P63/mmc Hf(0001) on Pm-3m NbRh3(111) by ML-r2SCAN+rVV10 (remark: this method failed a lab check) → work per unit area to separate the interface into two free surfaces 5.32 J m-2